Approximate values: calculated results with some random noise added.

The table lists the approximate DFT-r2SCAN E_seg (relative to bulk In0.5Ga0.5P) for Si incorporated on Ga or In sites at the In0.5Ga0.5P/GaAs(001) heterojunction interface (1.56×10¹⁴ atoms/cm²) as about 0.08 eV.
Approximate DFT-r2SCAN E_seg (relative to bulk GaAs) for C in place of As at the interface of Al0.25Ga0.75As on GaAs(001) (1.56×10¹⁴ per cm²): -0.2 eV.
We report the approximate DFT-r2SCAN segregation energy from bulk Si for interstitial H at the GaP/Si(001) interface (1.69×10¹⁴ atoms/cm²) as -0.04 eV.
The short answer is that the approximate DFT-r2SCAN segregation energy from bulk Si for interstitial Cu at the Si0.5Ge0.5/Si(111) interface (1.95×10¹⁴ atoms/cm²) (remark: another sort of site lies lower; the alloy is an ordered stand-in) is about 0.00 eV.
Approximate DFT-r2SCAN E_seg (relative to bulk Si0.75Ge0.25) for arsenic occupying Ge or Si lattice sites at the interface of Si0.75Ge0.25 on (110)-oriented silicon (0.6×10¹⁴ atoms/cm²) (remark: the alloy is an ordered stand-in): about 0.0 eV.
Next is Ga in place of Ge or Si at the interface of Si on Si0.75Ge0.25(001) (1.66×10¹⁴ per cm²) (remark: the alloy is an ordered stand-in), where approximate DFT-r2SCAN puts the E_seg (relative to bulk Si0.75Ge0.25) at about -0.1 eV.
The table lists the approximate DFT-r2SCAN E_seg (relative to bulk Si0.75Ge0.25) for Br as an interstitial at the interface of Si on Si0.75Ge0.25(001) (0.83×10¹⁴ per cm²) (remark: the alloy is an ordered stand-in) as about -0.02 eV.
With approximate DFT-r2SCAN, the E_seg (relative to bulk GaN) for the hydrogen interstitial at the interface between In0.25Ga0.75N and the GaN(0001) substrate (0.95×10¹⁴ atoms/cm²) is about -0.6 eV.
Result for bismuth substituted for germanium or silicon at the interface of Ge grown on Si(001) (1.69×10¹⁴ atoms/cm²), approximate DFT-r2SCAN level, segregation energy from bulk Ge: -0.09 eV.
Approximate DFT-r2SCAN E_seg (relative to bulk AlAs) for Mg incorporated on Al or Ga sites at the AlAs/GaAs(001) heterojunction interface (1.56×10¹⁴ atoms/cm²): about -0.1 eV.
Modelling tellurium substituted for germanium or silicon at the interface of Ge grown on Si(110) (1.59×10¹⁴ atoms/cm²) with approximate DFT-r2SCAN, one finds that the segregation energy from bulk Si is about -0.17 eV.
Approximate DFT-r2SCAN predicts the E_seg (relative to bulk Si0.75Ge0.25) for thallium occupying Ge or Si lattice sites at the interface of Si0.75Ge0.25 on (001)-oriented silicon (1.69×10¹⁴ atoms/cm²) (remark: the alloy is an ordered stand-in) to be 0.1 eV.
The approximate DFT-r2SCAN functional places the E_seg (relative to bulk GaAs) for P in place of As at the interface of Al0.5Ga0.5As on GaAs(001) (0.78×10¹⁴ per cm²) at -0.01 eV.
Property: E_seg (relative to bulk Si0.25Ge0.75); system: arsenic replacing germanium or silicon at the interface between the Ge layer and the Si0.25Ge0.75(001) substrate (0.79×10¹⁴ atoms/cm²) (remark: the alloy is an ordered stand-in); approximate DFT-r2SCAN value: about 0.02 eV.
